Estimated by a model fitted to DFT

Formula; Functional; Remark; Work of interfacial separation [J/m^2]
film of NdSe (100) on PtS2 (0001); ML-predicted r2SCAN+rVV10; this method failed a lab check: work of separation; 1.31
Pm-3m Ti3AlN(100) on Pn-3m Ag2O(100); ML-predicted r2SCAN+rVV10; this method failed a lab check: work of separation; 4.44
film of Ru2Si (010) on MgPd (100); ML-predicted r2SCAN+rVV10; -; 3.2
film of Na (110) on Mo3Si (110); ML-predicted r2SCAN+rVV10; -; 1.51
film of Fe3Al (110) on Y2C3 (110); ML-predicted r2SCAN+rVV10; -; 2.39
film of ZrIr3 (100) on MgF2 (110); ML-predicted r2SCAN+rVV10; this method failed a lab check: work of separation; 0.94
film of RbBr (100) on BaHI (001); ML-predicted r2SCAN+rVV10; -; 0.23
film of LaRh2 (100) on Pd (100); ML-predicted r2SCAN+rVV10; -; 3.87